{"formula": "TaRhRuIn", "sg": "F-43m", "xc": "ML-r2SCAN+rVV10", "Fermi-level spin polarization magnitude [%]": 65.2}
{"formula": "Zn₃La₂Si₂", "sg": "Cmcm", "xc": "ML-r²SCAN", "LSPR quality factor −ε′/ε″ (λ = 633 nm)": 0.01}
{"formula": "YPd4Zn3", "sg": "R-3m", "xc": "ML-r²SCAN", "worst-axis ρ_0λ [×10⁻¹⁶ Ω m²]": 15.5}
{"formula": "CaCu5-type Co₅Gd", "xc": "ML-r²SCAN", "product of bulk resistivity and mean free path (ρ_0λ) along the optimal axis [×10⁻¹⁶ Ω m²]": 10.2}
{"formula": "Ag2CdGeS4", "sg": "I-42m", "xc": "ML-r²SCAN", "largest piezoelectric energy harvesting (PEH) figure of merit [GPa]": 1.81}
{"formula": "PbIn₁₆Te₇Ir₁₆", "sg": "C2", "xc": "ML-HSEsol", "net spin moment [μB/atom]": 0.000}
{"formula": "Cu₂BAlTe₄", "sg": "I4̄", "case": "Vac_{Te}⁰", "xc": "ML-r2SCAN+rVV10", "change in total supercell magnetisation on introducing a vacancy [μB]": 0.001}
{"formula": "Tl₂SO₉TeH₂", "sg": "P2₁/m", "xc": "ML-r2SCAN+rVV10", "Debye temperature (Θ_D) [K]": 191}
{"formula": "EuAg6O8Cl", "sg": "Fm-3m", "xc": "ML-r²SCAN", "imaginary part of the interband dielectric function at 1 eV": 3.82}
{"formula": "Au₂Zn", "sg": "I4/mmm", "xc": "ML-r²SCAN", "lowest unscreened intraband plasma energy over electric-field directions [eV]": 8.33}
{"formula": "BaSi4O3F12", "sg": "R3", "xc": "ML-r²SCAN", "Poisson's ratio ν": 0.208}
{"formula": "CdCu₂GeTe₂S₂", "sg": "C2", "case": "N_{Te}", "xc": "ML-DD-RSH-CAM", "remark": "further charges may be stable", "transition level ε(0/−1) measured down from the CBM [eV]": 1.09}
{"formula": "Ca4SiS2", "sg": "Cmcm", "xc": "ML-r²SCAN", "net spin moment [μB/atom]": 0.002}
{"formula": "PdCo₅", "sg": "C2/m", "xc": "ML-r²SCAN", "magnetization [T]": 1.645}
{"formula": "Ta3TiCo4Ni4Pt4", "sg": "Pmmm", "xc": "ML-r²SCAN", "lowest plasmon energy [eV]": 15.7}
{"formula": "CuSbAlSe", "sg": "R-3m", "xc": "ML-r2SCAN+rVV10", "hyperbolic bandwidth [eV]": 0.209}